Key facts about rhodium(III) bromide
• ML-estimated ionization energy: 6.80 electron volts